Rough figures, taken from calculations and perturbed at random.

Within the approximate PBE0 approximation, the E_bind for F_O^0 + F_i^1- ⇌ (F_O-F_i)^1- (positive if bound) for F on O's site next to interstitial F in monoclinic ZrO2 (P21/c) (remark: F_O–F_i can rearrange into a lower defect; F_i can rearrange into a lower defect) takes the value about 0.57 eV.
Approximate DFT-HSE06 predicts the E_bind for p-type limit, EF = Ev (positive if bound) for a defect pair of Ge substituting for Si and Ti substituting for Si in 4H-SiC to be about 0.24 eV.
Applied to a defect pair of B substituting for Al and Zr substituting for Al in AlN, approximate PBE0 gives the E_bind for B_Al^1+ + Zr_Al^1+ ⇌ (B_Al-Zr_Al)^2+ (positive if bound) as about -0.2 eV.
Approximate DFT-r2SCAN E_bind for Hf_Si^0 + N_O^1- ⇌ (Hf_Si-N_O)^1- (positive if bound) for a defect pair of Hf substituting for Si and N substituting for O in α-quartz SiO2 (P3221): 0.11 eV.
Entry for P on Si's site next to interstitial O in α-quartz SiO2 (P3221): approximate PBE0 E_bind for P_Si^1+ + O_i^0 ⇌ (P_Si-O_i)^1+ (positive if bound) = 0.1 eV.
Estimated E_bind for Hf_Si^1- + Hf_Si^1- ⇌ (Hf_Si-Hf_Si)^2- (positive if bound) for a defect pair of Hf substituting for Si and Hf substituting for Si in beta-Si3N4 (P63/m) (approximate DFT-r2SCAN): about 0.33 eV.
Question: For a defect pair of Al substituting for Y and an Y-site vacancy in bixbyite Y2O3 (remark: the host may rearrange around Al_Y–v_Y(0)), what is the E_bind for Al_Y^0 + V_Y^0 ⇌ (Al_Y-V_Y)^0 (positive if bound) in approximate PBE0? Answer: 1.48 eV.
Modelling a defect pair of Sn substituting for In and F at an interstitial site in InGaZnO4 (P2/m, an ordered alloy) (remark: Sn_In–F_i(+2) can rearrange into a lower defect; Sn_In–F_i can rearrange into a lower defect; F_i(+1) can rearrange into a lower defect; F_i can rearrange into a lower defect) with approximate DFT-HSE06, one finds that the E_bind for Sn_In^1+ + F_i^1+ ⇌ (Sn_In-F_i)^2+ (positive if bound) is -0.53 eV.
For a defect pair of N substituting for O and Li at an interstitial site in quartz (SiO2) (P3221), the E_bind for N_O^0 + Li_i^1+ ⇌ (N_O-Li_i)^1+ (positive if bound) at the approximate DFT-r2SCAN level of theory is about 0.31 eV.
The approximate DFT-HSE06 prediction for the E_bind for Hf_In^1+ + F_i^1- ⇌ (Hf_In-F_i)^0 (positive if bound) of a defect pair of Hf substituting for In and F at an interstitial site in bixbyite In2O3 (remark: Hf_In–F_i can rearrange into a lower defect; F_i can rearrange into a lower defect) is 0.19 eV.
If approximate DFT-r2SCAN is used for a defect pair of As substituting for N and C substituting for Ga in GaN (remark: As_N–C_Ga(+1) can rearrange into a lower defect; As_N–C_Ga can rearrange into a lower defect), the resulting E_bind for As_N^0 + C_Ga^1+ ⇌ (As_N-C_Ga)^1+ (positive if bound) is about 1.7 eV.
The approximate DFT-HSE06 value of the E_bind for Al_Ga^0 + N_O^2+ ⇌ (Al_Ga-N_O)^2+ (positive if bound) for Al on Ga's site next to N on O's site in InGaZnO4 (P2/m, an ordered alloy) (remark: the host may rearrange around N_O(+2)) is 0.2 eV.
